Estimated by a model fitted to DFT

We ran ML-estimated HSE06 on Hf on the Al sublattice as a nearest neighbour of the Ca_Al substitutional defect in α-Al2O3 (R-3c) (remark: shallow levels aren't counted) and found that its thermodynamic 0/-1 level above the valence band is 7.19 eV. When the B_Hf substitutional defect directly beside S at a site normally held by O in monoclinic HfO2 is calculated with surrogate HSE06 (remark: shallow levels aren't counted), the thermodynamic +7/+5 level above the valence band is 0.68 eV. When a complex of a K atom at an interstitial site and a Li_i interstitial in alpha-quartz SiO2 is calculated with surrogate HSE06 (remark: shallow levels aren't counted), the location of ε(+2/0) above the valence band edge is 5.03 eV. We ran ML-HSE06 on arsenic on the hafnium site paired with beryllium at a zirconium site in Hf0.5Zr0.5O2 in hafnia's polar orthorhombic form, with Hf and Zr in alternate (001) planes (remark: shallow levels aren't counted) and found that its ε(-1/-3) − E_V is 3.71 eV.